| formula | method | remark | low-frequency dielectric constant |
|---|---|---|---|
| amorphous Ti53P33Mg14 oxide | ML-DFT (r2SCAN) | a learned potential made the glass | 14.2 |
| non-crystalline Ta27.6Zn1.8O70.7 | ML-DFT (r2SCAN) | a learned potential made the glass | 19.3 |
| non-crystalline Ga23.9Ti9.5Li7.8O58.8 | ML-DFT (r2SCAN) | a learned potential made the glass | 13.8 |
| non-crystalline Si26.9Zr10.5O38.2N24.4 | ML-DFT (r2SCAN) | a learned potential made the glass | 10.0 |
| non-crystalline La26.3Al7.3P4.6O61.8 | ML-DFT (r2SCAN) | a learned potential made the glass | 19.9 |
| non-crystalline W21.6Ca11.1O49.8N17.5 | ML-DFT (r2SCAN) | a learned potential made the glass | 12.9 |
| amorphous Te53Ti47 oxide | ML-DFT (r2SCAN) | a learned potential made the glass | 24.5 |
| non-crystalline SiB:H (35 at.% Si, 21 at.% B and 44 at.% H, 2.543 g/cc) | ML-DFT (r2SCAN) | a learned potential made the glass | 15.1 |
| amorphous Al49Zr32Ti19 oxide | ML-DFT (r2SCAN) | a learned potential made the glass | 16.5 |
| non-crystalline Te22.2Ta9.5O68.3 | ML-DFT (r2SCAN) | a learned potential made the glass | 23.0 |
| amorphous Cr58Ti42 oxide | ML-DFT (r2SCAN) | a learned potential made the glass | 18.5 |
| non-crystalline Si27.5Zr8.2O50.2N14.1 | ML-DFT (r2SCAN) | a learned potential made the glass | 7.5 |
| non-crystalline Zr20.5La15.4O64.1 | ML-DFT (r2SCAN) | a learned potential made the glass | 24.7 |
| amorphous Fe47Hf20Ti17Ge16 oxide | ML-DFT (r2SCAN) | a learned potential made the glass | 15.9 |
| amorphous Si37Al38Ca25 oxynitride with 43% N | ML-DFT (r2SCAN) | a learned potential made the glass | 9.9 |
| non-crystalline Al26.5B17O39N17.5 | ML-DFT (r2SCAN) | a learned potential made the glass | 7.45 |
| amorphous Pb63Si5Sn21Te11 | ML-DFT (r2SCAN) | a learned potential made the glass | 31.0 |
| amorphous Al65Si28Zr7 oxide | ML-DFT (r2SCAN) | a learned potential made the glass | 7.8 |
| amorphous Ge67Hf22Zn11 oxide | ML-DFT (r2SCAN) | a learned potential made the glass | 9.8 |
| amorphous Ge31Te51S18 | ML-DFT (r2SCAN) | a learned potential made the glass | 19.8 |
| amorphous Ge21Sn9Se70 | ML-DFT (r2SCAN) | a learned potential made the glass | 9.5 |
| amorphous Zr68Ti32 oxide | ML-DFT (r2SCAN) | a learned potential made the glass | 25.5 |
| amorphous Si85Sr8Ba7 oxynitride with 77% N | ML-DFT (r2SCAN) | a learned potential made the glass | 9.2 |
| non-crystalline GeTe2S2 | ML-DFT (r2SCAN) | a learned potential made the glass | 13.8 |